Surrogate-model predictions for possibly hypothetical materials

ML-r2SCAN run on Ca10(AsO4)6S (space group P-3) finished: elastic stiffness constant C44 = 40.0 GPa
ML-r2SCAN run on Sc3TiFe4 (space group P4/mmm) finished: ρλ = 9.8 ×10⁻¹⁶ Ω m²
ML-HSE06 + spin-orbit coupling run on In0.4375Ga0.5625As/In0.0625Al0.6875Ga0.25As0.0625P0.75Sb0.1875 on Si0.25Ge0.75(001) finished: predicted band gap E_g of the second layer = 1.62 eV
ML-r2SCAN run on Y2ZrPdCu2Al3 (space group Amm2) finished: percentage of solar radiation absorbed by an opaque slab = 43.8 %
ML-r2SCAN run on La3ScS6 (space group P2_1/m), temperature: 300 K finished: phonon frequency below which 90% of the heat is carried = 118 1/cm
ML-r2SCAN run on CrRuRhGa (space group F-43m) finished: net magnetization = 0.000 μ_B/atom
ML-r2SCAN + spin-orbit coupling run on Mg3PtSi4P8 (space group P-4) finished: linear spin-splitting coefficient of the conduction band = 0.0985 eV Å
ML-r2SCAN run on GeP4 (space group P2_1/c) finished: interband contribution to ε_2 at 1.25 eV = 17.1
ML-r2SCAN+rVV10 run on Tl3LaAc2Se6 (space group Pnnm) finished: cohesive energy per atom with spin-orbit coupling (SOC) = 4.33 eV/atom
ML-r2SCAN+rVV10 run on Sr4Rh3Bi8 (space group P-4m2) finished: resistivity–mean free path product along the worst axis = 107 ×10⁻¹⁶ Ω m²
ML-r2SCAN run on Pr3VO4Cl6(10-10) (space group P6_3/m) finished: half the trace of the surface stress tensor (tensile positive) = 0.48 N/m
ML-r2SCAN run on CaPd3Al5 (space group Pbam) finished: unscreened free-carrier plasma energy ħω_p = 4.36 eV